Estimates, from a fitted model

For each compound: ML-estimated highest zone-centre phonon frequency [cm^-1]; ML-estimated volume per atom [Å³]; ML-estimated Debye θ [K]; ML-estimated fusion temperature [K]
CsMnC2, 1600 22.1 231 1283
RuAg2F6 (space group P-3m1, trigonal), 570 14.32 203 810
VCs3O8, 910 18.79 194 846
Y2Se2O, 440 21.3 290 1870
NaBi3Cl2O4, 550 18.44 215 1045
La0.28Al0.72H3, 1900 10.63 486 764
Pb0.98Ba0.02O (space group Pbcm, orthorhombic), 440 19.51 154 1130
ZnSe0.9S0.1 (space group F-43m, cubic), 280 22.4 278 1689
PtK2Si2, 630 26.9 240 1181
NiGeSe3, 310 21.7 208 1076
P2Pt3S8, 670 22.7 177 920
calcium arsenate (Ca3(AsO4)2), 890 12.64 449 1796
In0.66Ge0.34, 150 24.7 159 436
AlY2Si, 360 23.1 384 1795
AgBr4I2Ti, 280 32.5 122 556
CZn2, 440 11.80 506 1444